ML-r2SCAN gives amorphous SiO2/HfO2 with an oxide layer of 50% Al and 50% Ho (remark: a learned potential made the glass; this method failed a lab check; the HfO2 is largely crystalline) a threshold voltage shift ΔV_th of -0.152 V. ML-r2SCAN with HSE06 band edges predicts that a gadolinium substitutional on strontium in SrZn2(VO4)2 (P21/c, no. 14) (defect formation energy minimized over growth conditions) (remark: further charges may be stable) has a midgap formation energy of -0.30 eV. ML-r2SCAN gives Ti2N2Se (P63/mmc, no. 194) an estimated band gap E_g of 0.00 eV. ML-r2SCAN predicts that LaYAgSn (F-43m, no. 216) has an estimated band gap E_g of 0.00 eV.